compound	method	n-type Schottky barrier height [eV]
Si$_2$N$_2$O(110) with an Ag(001) overlayer	ML-r2SCAN+rVV10 with HSE06 band edges	4.24
Mo(110) on AlN(11−20) (wurtzite structure)	ML-r2SCAN+rVV10 with HSE06 band edges	2.68